Machine-learning estimates for real and hypothetical materials (not calculations):

Sr₅Nb₅O₁₇ (space group Pnnm, No. 58) by ML-HSE → predicted SOC-corrected band gap 0.17 eV
Cu₂MgLa₂S₅ (space group Cm, No. 8) by ML-GW (G0W0@r²SCAN) → predicted SOC-corrected band gap 1.90 eV
Mg(NO₃)₂ (space group P321, No. 150) by ML-HSE → predicted SOC-corrected band gap 5.15 eV
Y2Tl2Ag5Sn2Se10 (space group Pmmn) by ML-r²SCAN → predicted SOC-corrected band gap 0.00 eV